These calculated values have been blurred a little, so none is exact.

As for Si₀.₅Ge₀.₅ on (111) Si with Pb substitution for either Ge or Si at the interface (1.95×10¹⁴ atoms/cm²) (remark: the alloy is an ordered stand-in), the partitioning energy (bulk Si₀.₅Ge₀.₅ minus bulk Si) with approximate hybrid DFT (HSE06) comes out at 0.0 eV.
In the case of a-Ti₀.₅₀Si₀.₅₀/Si contact sample 23 with interstitial P in the film (site 2, neighbors: 3 Ti, 5 Si), the bulk-to-site segregation energy from approximate HSE06 with spin–orbit coupling is 0.7 eV.
What does approximate DFT (r2SCAN) give for the energy of the highest-lying transition state in which the impurity atom moves of diffusion of nickel-site rhenium via nickel vacancies in NiSi₂ (Fm-3m, No. 225, fluorite-type) (remark: The final single points moved r2SCAN's barrier by +0.30 eV, so it depends on the k-points, or on which electronic state a run finds; In r2SCAN the search met a form with two or more host atoms on other elements' sites, 2.6 eV under the path's top; The r2SCAN search in 96 sites also met a path whose top is at only about 2.8 eV)? about 4.92 eV.
Property: barrier to long-range migration in three dimensions; system: aluminum hopping between interstitial positions in SiC (F-43m, No. 216, 3C, +3 charge state); approximate DFT (r2SCAN) value: about 2.9 eV.
The entry for RbMnF₃ (100) covered by Sr₂In₂O₅ (100) records the approximate r2SCAN+rVV10 with HSE06 band edges CBO (Sr₂In₂O₅ − RbMnF₃) as about -1.3 eV.
In the approximate hybrid DFT (HSE06) description of a missing oxygen atom paired with substitutional strontium on the hafnium site in o-HfO₂ (Pca2₁, No. 29) (remark: the host may rearrange around Sr_Hf–v_O(+2)), the transition level ε(2+/0) measured down from the CBM is about 5.58 eV.
The approximate hybrid DFT (HSE06) data give the pair binding energy for neutral defects (energy released on pairing) for a gold substitutional paired with an aluminum substitutional in diamond cubic Si as 0.92 eV.
Going by approximate DFT (r2SCAN), the upper limit of the migration energy for three-dimensional diffusion for S migration by the vacancy mechanism in SiO2 (P3221, α-quartz, on O's site, paired with a vacancy of O, charge 0) (remark: At the highest saddle the closed shell isn't the lowest electronic state) should be about 5.6 eV.
According to approximate hybrid DFT (HSE06), the metastable transition level ε(2+/+) measured down from the CBM for C on N's site next to C on N's site in wurtzite AlN (P63mc) equals about 3.88 eV.
Based on approximate DFT (r2SCAN), the energy required to form a vacancy for diffusion of tungsten-site titanium via tungsten vacancies in W (Im-3m, No. 229, bcc) is estimated at about 3.71 eV.
The approximate DFT (r2SCAN) prediction for the pair binding energy for (B_Ga-Fᵢ)⁺ from B_Ga⁰ + Fᵢ⁺ (energy released on pairing) of interstitial fluorine paired with substitutional boron on the gallium site in hexagonal GaN (remark: B_Ga–F_i(+1) can rearrange into a lower defect; B_Ga–F_i can rearrange into a lower defect; the host may rearrange around B_Ga–F_i(+1); F_i can rearrange into a lower defect) is 1.6 eV.
